According to ML-r2SCAN meta-GGA, largely disordered Tl₃Zr on top of amorphous Al₂O₃, with 4.5 O/nm² at the interface (remark: a learned potential made the glass) has a work of separation W_sep without relaxation of 2.60 J m⁻².

According to ML-r2SCAN meta-GGA, crystalline Rh₃Ru on top of amorphous ZrO₂ (remark: a learned potential made the glass) has a work of separation W_sep without relaxation of 1.48 J m⁻².

According to ML-r2SCAN meta-GGA, AgMn on top of amorphous ZrO₂ (remark: a learned potential made the glass) has a work of separation W_sep without relaxation of 0.58 J m⁻².

According to ML-r2SCAN meta-GGA, CoRh on amorphous HfO2 (remark: a learned potential made the glass) has a work of separation W_sep without relaxation of 1.85 J m⁻².

According to ML-r2SCAN meta-GGA, crystalline W₃Ti on top of amorphous HfSiO₄ (remark: a learned potential made the glass) has a work of separation W_sep without relaxation of 2.32 J m⁻².

According to ML-r2SCAN meta-GGA, crystalline Ta₃AlC₄ on top of amorphous Al₂O₃ (remark: a learned potential made the glass) has a work of separation W_sep without relaxation of 1.42 J m⁻².

At the ML-r2SCAN meta-GGA level, LaTi on top of amorphous ZrO₂ (remark: a learned potential made the glass) shows a work of separation W_sep without relaxation of 3.83 J m⁻².

At the ML-r2SCAN meta-GGA level, crystalline PdRe on top of amorphous Al₂O₃ (remark: a learned potential made the glass) shows a work of separation W_sep without relaxation of 1.69 J m⁻².

At the ML-r2SCAN meta-GGA level, PbZr on amorphous HfO2 (remark: a learned potential made the glass) shows a work of separation W_sep without relaxation of 1.37 J m⁻².

According to ML-r2SCAN meta-GGA, Zr₃Sr on top of amorphous Al₂O₃ (remark: a learned potential made the glass) has a work of separation W_sep without relaxation of 2.52 J m⁻².

At the ML-r2SCAN meta-GGA level, crystalline Mo₃WN₄ on top of amorphous ZrO₂, with 4.5 O/nm² at the interface (remark: a learned potential made the glass) shows a work of separation W_sep without relaxation of 3.86 J m⁻².

At the ML-r2SCAN meta-GGA level, MoTc on top of amorphous HfSiO₄, with 4.5 O/nm² at the interface (remark: a learned potential made the glass) shows a work of separation W_sep without relaxation of 1.68 J m⁻².

According to ML-r2SCAN meta-GGA, crystalline Nb3TaN4 on amorphous HfO2 with 7 O/nm² between them (remark: a learned potential made the glass) has a work of separation W_sep without relaxation of 4.19 J m⁻².

At the ML-r2SCAN meta-GGA level, Pt₃Hf on top of amorphous Al₂O₃, with 7 O/nm² at the interface (remark: a learned potential made the glass) shows a work of separation W_sep without relaxation of 3.06 J m⁻².

At the ML-r2SCAN meta-GGA level, crystalline Ta₃HfNi₄ on top of amorphous Al₂O₃, with 4.5 O/nm² at the interface (remark: a learned potential made the glass) shows a work of separation W_sep without relaxation of 2.73 J m⁻².

At the ML-r2SCAN meta-GGA level, SbTa on top of amorphous HfSiO₄ (remark: a learned potential made the glass) shows a work of separation W_sep without relaxation of 0.15 J m⁻².

According to ML-r2SCAN meta-GGA, MnLa on top of amorphous Al₂O₃ (remark: a learned potential made the glass) has a work of separation W_sep without relaxation of 2.59 J m⁻².

According to ML-r2SCAN meta-GGA, V₃Cr on top of amorphous ZrO₂ (remark: a learned potential made the glass) has a work of separation W_sep without relaxation of 3.70 J m⁻².

According to ML-r2SCAN meta-GGA, crystalline MoTiN₂ on top of amorphous Al₂O₃, with 7 O/nm² at the interface (remark: a learned potential made the glass) has a work of separation W_sep without relaxation of 3.33 J m⁻².

According to ML-r2SCAN meta-GGA, Fe₃Bi on top of amorphous Al₂O₃, with 7 O/nm² at the interface (remark: a learned potential made the glass) has a work of separation W_sep without relaxation of 1.56 J m⁻².

According to ML-r2SCAN meta-GGA, crystalline V₃ZrN₄ on top of amorphous ZrO₂ (remark: a learned potential made the glass) has a work of separation W_sep without relaxation of 2.11 J m⁻².

At the ML-r2SCAN meta-GGA level, Y₃Al on top of amorphous Al₂O₃, with 4.5 O/nm² at the interface (remark: a learned potential made the glass) shows a work of separation W_sep without relaxation of 3.29 J m⁻².

According to ML-r2SCAN meta-GGA, W₃Ca on top of amorphous HfO₂ (remark: a learned potential made the glass) has a work of separation W_sep without relaxation of 2.62 J m⁻².

At the ML-r2SCAN meta-GGA level, Rh3Al on amorphous HfO2 with 2 O/nm² between them (remark: a learned potential made the glass) shows a work of separation W_sep without relaxation of 2.59 J m⁻².